Estimates, from a fitted model

# ML-estimated volume per atom [Å³]; ML-estimated total thermal conductivity [W/(cm K)]
Na2MgZrO4 11.71 0.050
BaCrFeP2 19.30 0.0332
Nd4Co3S10 19.66 0.0131
LuYb 36.0 0.135
BIO2F4 14.00 0.0133
Br7La2Rb 33.0 0.0056
HCr2P3O13 12.08 0.0314
MgTe0.04Au0.96 17.90 0.62
CsLi4O3N2H4Br 13.60 0.0126
Li3BAs2 18.08 0.0489
V4Fe2Pb3O16 13.58 0.0171
NaZrSnCl7 26.9 0.0062
Cu8C5ON2 12.27 0.0259
K3GaO4 17.49 0.0187
TbScAs2 22.3 0.077
CdAg2SnS4 24.2 0.0097